Estimates from a network trained on simulations:

Crystal; Theory; Remark; Result
Mg0.375Hg0.625Te/Hg0.375Cd0.625S0.25Te0.75 heterojunction on a (001) CdTe substrate; ML-HSE06 with spin–orbit coupling; this method failed a lab check; CBO (Hg0.375Cd0.625S0.25Te0.75 relative to Hg0.625Mg0.375Te) -0.24 eV
AlSb/In0.0625Ga0.9375As0.1875P0.8125 heterojunction on a (001) GaP substrate; ML-HSE06 with spin–orbit coupling; this method failed a lab check; CBO (In0.0625Ga0.9375As0.1875P0.8125 relative to AlSb) 0.73 eV